Estimates for ideal, clean interfaces

When a tetragonal MgF2 (101)/SnSe (100) [Pnma] stack is calculated with ML-r2SCAN+rVV10, the work of separation is 0.28 J/m².

We ran ML-r2SCAN+rVV10 on a cubic LaMg (100)/hexagonal Al5C3N (0001) stack (remark: this method failed a lab check: work of separation) and found that its work of separation is 1.33 J/m².

We ran ML-r2SCAN+rVV10 on a cubic YIr2 (110)/tetragonal CaMoO4 (001) stack (remark: this method failed a lab check: work of separation) and found that its work of separation is 1.52 J/m².

We ran ML-r2SCAN+rVV10 on a Heusler Co2FeGa (111)/bcc W (110) stack and found that its work of separation is 5.45 J/m².

When an anti-ThCr2Si2-type Gd2BiO2 (001)/α-Pt2Si (100) stack is calculated with ML-r2SCAN+rVV10, the work of separation is 2.88 J/m².

When a cubic Ca (100)/L21 Co2FeAl (110) stack is calculated with ML-r2SCAN+rVV10, the work of separation is 2.42 J/m².

When a cubic SrZrO3 (100)/monoclinic Ba2ZnO3 (001) stack is calculated with ML-r2SCAN+rVV10, the work of separation is 1.62 J/m².

When an orthorhombic V3B4 (110)/tetragonal TaMoN (001) stack is calculated with ML-r2SCAN+rVV10, the work of separation is 3.64 J/m².

When Ir(111) on Ti-ended Ti2SC(0001) (211 MAX structure) is calculated with ML-r2SCAN+rVV10 (remark: this method has passed no lab check, and failed one on pairs that react), the work of separation is 5.93 J/m².

When a columbite MgNb2O6 (110)/cubic BaTe (100) stack is calculated with ML-r2SCAN+rVV10, the work of separation is 0.77 J/m².

We ran ML-r2SCAN+rVV10 on a hexagonal Hf (10-11)/orthorhombic Li2PdO2 (001) stack (remark: this method failed a lab check: work of separation) and found that its work of separation is 4.02 J/m².

When a CsCl-type SmRh (100)/cubic Co2MnSi (111) stack is calculated with ML-r2SCAN+rVV10, the work of separation is 4.34 J/m².